Neural-network predictions for known or invented materials

ML-r²SCAN predicts that Ru2GeO5 [Pmn21] has a predicted band-gap energy of 0.0 eV.

ML-r2SCAN+rVV10 predicts that K (110) on MgF2 (101) (remark: this method failed a lab check) has a W_sep of 0.3 J/m2.

ML-r2SCAN+rVV10 gives La2NpO5(O2) [P21/c] a formation energy of -3.2 eV per atom.

ML-r²SCAN gives Fe2MnBi [I4mm] a Drude plasma energy ħΩ_p of 3.6 eV.

ML-HSE predicts that amorphous Ga12Al7Te36Se45 (at.%) (remark: a learned potential made the glass) has a predicted bandgap energy with band tails omitted of 1.5 eV.

ML-HSE gives a Tl2CuVS4(010) slab [Fddd] (from the bulk band edges) an ionization energy of 5.8 eV.

ML-r2SCAN+rVV10 predicts that AlInAs2 (100) [zincblende (110)] covered by ZnGeAs2 (110) (remark: this method failed a lab check) has a W_sep of 1.7 J/m2.

ML-r²SCAN gives the interface between crystalline RuTa and a-HfO2, with 4.5 interfacial O atoms per nm² (remark: a learned potential made the glass) an unrelaxed W_sep of 3.2 J/m2.